Machine-learning estimates for possibly hypothetical materials (not calculations)

ML-r2SCAN with HSE06 band edges predicts that the N_O defect in tetragonal lanthanum oxytelluride [I4/mmm, #139] (in the growth regime where the defect forms most readily) (remark: further charges may be stable) has an E_form (E_F at midgap) of -0.25 eV.